# Predictions of a model fitted to DFT for materials that may not exist (not simulated directly)

| formula | symmetry | theory | remark | result |
|---|---|---|---|---|
| RuAl(110)/Mo-terminated SrMoO<sub>3</sub>(001) (cubic perovskite type) | - | ML-r²SCAN+rVV10 | this method failed a lab check | W<sub>sep</sub> 2.5 J/m² |
| Li<sub>3</sub>IrH<sub>4</sub> | Cmcm | ML-hybrid DFT (HSE06) | - | ε<sub>∞</sub> 7.6 |
| Fe2 O6 Ru1 Sc1 | No. 7 | ML-r²SCAN+rVV10, quasi-harmonic to first order | - | r²SCAN orientation-averaged coefficient of linear thermal expansion at room temperature 7 ppm/°C |
| junction between Al<sub>0.1875</sub>Ga<sub>0.8125</sub>Sb and Hg<sub>0.625</sub>Zn<sub>0.375</sub>S<sub>0.75</sub>Te<sub>0.25</sub> (substrate: InAs(001)) | - | ML-HSE06 + spin-orbit coupling | this method failed a lab check | valence band offset ΔE<sub>v</sub> (positive if lower in the second layer) 0.7 eV |
| Ta<sub>3</sub>S<sub>4</sub>(011) | P-1 | ML-r²SCAN+rVV10 | - | workfunction 4.5 eV |
| As<sub>16</sub>Ga<sub>26</sub>Se<sub>37</sub>Te<sub>21</sub> glass | - | ML-r²SCAN+rVV10 | a learned potential made the glass | modulus of elasticity in tension 26 GPa |
| CaIrAs | Cmcm | ML-DFT (r2SCAN) | - | plasma energy 3.3 eV |
| junction between In<sub>0.4375</sub>Al<sub>0.5625</sub>As<sub>0.4375</sub>P<sub>0.5625</sub> and In<sub>0.125</sub>Al<sub>0.875</sub>As (substrate: GaAs(001)) | - | ML-HSE06 + spin-orbit coupling | this method failed a lab check | valence band offset ΔE<sub>v</sub> (positive if lower in the second layer) -0.1 eV |